{"compound": "GeS", "space_group": "Cmc21", "method": "ML-r2SCAN+rVV10", "hole mass [m_e]": 0.56}
{"compound": "RbHf2Sb3O12", "space_group": "R-3c", "method": "ML-r²SCAN", "hole mass [m_e]": 3.8}
{"compound": "CaGa2O4", "space_group": "F-43m", "method": "ML-r2SCAN+U", "hole mass [m_e]": 5.0}
{"compound": "C12H16P2AgO8", "space_group": "P-1", "method": "ML-r2SCAN+rVV10", "hole mass [m_e]": 7.7}
{"compound": "La3BiAu3ClO4", "space_group": "R-3c", "method": "ML-r²SCAN", "hole mass [m_e]": 0.76}
{"compound": "Sb2V2Se7", "space_group": "P212121", "method": "ML-r2SCAN+U", "hole mass [m_e]": 2.93}
{"compound": "Zn8Bi3Sb13", "space_group": "P1", "method": "ML-r2SCAN+rVV10", "hole mass [m_e]": 0.39}
{"compound": "TlGaF6", "space_group": "P42/mnm", "method": "ML-r2SCAN+U", "hole mass [m_e]": 3.4}
{"compound": "half-Heusler CePtBi", "method": "ML-r2SCAN+rVV10", "hole mass [m_e]": 2.19}
{"compound": "Sr6Be2Cd6Cu3P13", "space_group": "P1", "method": "ML-r²SCAN", "hole mass [m_e]": 0.60}
{"compound": "Sr3Y3UWN9", "space_group": "C2/m", "method": "ML-r²SCAN", "hole mass [m_e]": 1.68}
{"compound": "Fr4Br5F15", "space_group": "R3m", "method": "ML-r2SCAN+rVV10", "hole mass [m_e]": 10.1}
{"compound": "BaRh(WO4)2", "space_group": "P-1", "method": "ML-r²SCAN", "hole mass [m_e]": 3.9}
{"compound": "Ba4Ho3Mg3Ga3Te3Se15", "space_group": "P1", "method": "ML-r2SCAN+rVV10", "hole mass [m_e]": 1.57}
{"compound": "RbInCl2F2", "space_group": "P4/mmm", "method": "ML-r2SCAN+rVV10", "hole mass [m_e]": 2.08}
{"compound": "AcBe2AuO5", "space_group": "C2/c", "method": "ML-r2SCAN+rVV10, without spin-orbit coupling, averaged at 300 K, over all directions", "mean hole mass [mₑ]": 2.38}